Properties predicted by machine learning (not first-principles results):

non-crystalline H50B18Ga19N13 (ρ = 1.831 g/cm³) | ML-r²SCAN+rVV10 (remark: a learned potential made the glass) | E_form -0.24 eV per atom
a-Zr52Mo31Hf11Ir6 | ML-DFT-r2SCAN (remark: a learned potential made the glass) | E_form 0.02 eV per atom
non-crystalline Ta35N45H20 (ρ = 2.553 g/cm³) | ML-r²SCAN+rVV10 (remark: a learned potential made the glass) | E_form -0.91 eV per atom
a-Fe83Pb17 | ML-DFT-r2SCAN (remark: a learned potential made the glass) | E_form 0.21 eV per atom
non-crystalline 53.4SiO2-33ZrO2-13.6B2O3 (mol%) | ML-r²SCAN+rVV10 (remark: a learned potential made the glass) | E_form -3.04 eV per atom
non-crystalline 57.9HfO2-32.8ZrO2-9.3La2O3 (mol%) | ML-r²SCAN+rVV10 (remark: a learned potential made the glass) | E_form -3.74 eV per atom
non-crystalline 42Lu2O3-36.6Al2O3-21.4TiO2 (mol%) | ML-r²SCAN+rVV10 (remark: a learned potential made the glass) | E_form -3.51 eV per atom
amorphous Si66Hf34 oxide | ML-r²SCAN+rVV10 (remark: a learned potential made the glass) | E_form -3.17 eV per atom
amorphous Ta63Cu27Bi10 oxide | ML-r²SCAN+rVV10 (remark: a learned potential made the glass) | E_form -2.61 eV per atom
a-Fe53Co36Si11 | ML-DFT-r2SCAN (remark: a learned potential made the glass) | E_form -0.02 eV per atom
non-crystalline Ge73Ti27 (ρ = 2.327 g/cm³) | ML-r²SCAN+rVV10 (remark: a learned potential made the glass) | E_form 0.02 eV per atom
non-crystalline Si0.9Y0.1O1.394N0.371 | ML-r²SCAN+rVV10 (remark: a learned potential made the glass) | E_form -2.58 eV per atom
amorphous Si38Y38Hf24 oxide | ML-r²SCAN+rVV10 (remark: a learned potential made the glass) | E_form -3.50 eV per atom
amorphous Si56N44 at 2.279 g/cm³ | ML-r²SCAN+rVV10 (remark: a learned potential made the glass) | E_form -0.64 eV per atom
non-crystalline 27.7Y2O3-26.2Al2O3-46.2ZrO2 (mol%) | ML-r²SCAN+rVV10 (remark: a learned potential made the glass) | E_form -3.60 eV per atom
non-crystalline 70.3Ta2O5-19.8ZnO-9.9Al2O3 (mol%) | ML-r²SCAN+rVV10 (remark: a learned potential made the glass) | E_form -2.95 eV per atom